# Machine-learning estimates (not simulated directly)

- YPo [Fm-3m]: ML-r2SCAN+rVV10 plasma frequency 5.47 eV
- triclinic ordered LaSc₁.₅Al₀.₅N₃ [No. 1]: ML-DFT-PBEsol (remark: without LO-TO splitting) highest zone-center phonon frequency 697 cm-1
- melt-quenched amorphous antimony-tellurium-selenium (27 at.% Sb, 19 at.% Te and 54 at.% Se): ML-DFT-r2SCAN (remark: a learned potential made the glass) static dielectric constant 29.7
- sodium oxide (110)/indium phosphate (011): ML-r2SCAN+rVV10 with HSE06 band edges valence offset (film less substrate) 1.60 eV
- hexagonal AgUO₂(CO₃) [No. 194], temp. 300 K: ML-DFT-r2SCAN isotopically pure lattice thermal conductivity 1.65 W/(m K)
- tetragonal SrCaPbS₃ [No. 107], temperature: 300: ML-r2SCAN+rVV10 mean lattice thermal conductivity with one isotope of each element at 300 K by the Boltzmann equation in r2SCAN 3.4 W/(m K)
- cubic Cs₂KScF₆ [No. 225]: ML-DFT-r2SCAN electronic permittivity 2.20
- CsKRb3AgP2 [P21/m]: ML-r2SCAN+rVV10 mean electron effective mass 0.30 m_e
- rhombohedral Ba₂RaB₆O₁₂ [No. 167]: ML-DFT-HSE06 predicted band gap 6.27 eV
- melt-quenched amorphous Si₂₅.₂Y₁₀.₆La₃.₅O₃₈.₈N₂₁.₈: ML-DFT-HSE06 (remark: a learned potential made the glass) predicted gap with tail states 4.43 eV
- GaAsSb (Sb content 37.5%)/In₀.₂₅Al₀.₇₅As₀.₃₇₅Sb₀.₆₂₅ heterostructure on a (001) GaAs substrate: ML-HSE06 with spin–orbit coupling (remark: this method failed a lab check) electron barrier from the first layer into the second -0.07 eV
- W3Nb on amorphous SiO2: ML-DFT-r2SCAN (remark: a learned potential made the glass; this method failed a lab check) effective work function 4.03 eV
- triclinic NaMnW₂O₈ [No. 2]: ML-DFT-r2SCAN static dielectric constant 13.7
- monoclinic RaBaCrF₇ [No. 14]: ML-r2SCAN+U predicted band gap 4.25 eV
- hexagonal Hf₆RePb₂(0001) [No. 189]: ML-r2SCAN+rVV10 surface energy 1.87 J/m2
- monoclinic CuSi₂Se₄ [No. 6]: ML-DFT-r2SCAN predicted band gap 0.96 eV